Estimates, from a fitted model

Columns: ML-estimated forbidden gap [electronvolts]; ML-estimated tensile modulus [GPa]; ML-estimated linear coefficient of thermal expansion [10⁻⁶/K]
Cs2PdI2Br3.95Cl0.05 1.37, 16.5, 43.5
Ho₄NiO₇ 3.44, 204, 10.5
Ag2Te0.96Se0.04 (P21/c) 0.13, 37.7, 20.1
Lu₂GePbSe₆ 1.41, 55, 10.9
Al₂ScC₂ 1.08, 304, 8.1
Eu3Sc3SbS9 1.35, 82, 12.4
Ca₂Zr₅N₈ (Pmn2₁) 2.02, 278, 8.3
Zn2PCl 2.66, 58, 15.5